Estimated by a model fitted to DFT

ML-predicted HSE06 run on Sc2O3, W in interstitial configuration with charge +6, bixbyite finished: diffusion barrier = 2.31 eV
ML-estimated r2SCAN run on ZrO2 (P42/nmc), migration of interstitial Ti, tetragonal, charge +2 finished: long-range migration barrier = 2.02 eV
estimated HSE06 run on wurtzite BeO, +3 state of Fe(i) finished: diffusion barrier = 1.69 eV
ML-estimated HSE06 run on WSe2, P interstitial, q = -1, bulk 2H finished: diffusion barrier = 1.19 eV
surrogate r2SCAN run on GaN (P63mc), Au migration by the interstitial mechanism, wurtzite, charge -1 finished: migration energy = 0.98 eV
estimated HSE06 run on MgO (Fm-3m), arsenic migration by the interstitial mechanism, rock-salt, charge +5 finished: hopping barrier for long-range diffusion = 3.24 eV
ML-estimated r2SCAN run on HfO2, Mn_Hf with a neighbouring V_Hf carrying total charge -4, monoclinic finished: long-range migration barrier = 2.77 eV
ML-r2SCAN run on Cu2O (Pn-3m), Sn migration by the interstitial mechanism, cuprite, charge 0 finished: hopping barrier for long-range diffusion = 0.58 eV